# Surrogate-model predictions for known or invented materials

We ran ML-HSE06 on Cl7 Mn2 Tl3 in No. 139 and found that its predicted electronic band gap is 4.5 eV.

We ran ML-HSE06+D3 on Br48 Sc15 Tm1 in No. 8 (remark: 4f levels left out) and found that its predicted electronic band gap is 3.9 eV.

We ran ML-DD-RSH-CAM on RbVCl6 in I-4 and found that its predicted electronic band gap is 3.0 eV.

We ran ML-HSE06 on Cl6 Mg2 Ta1 in No. 2 and found that its predicted electronic band gap is 1.8 eV.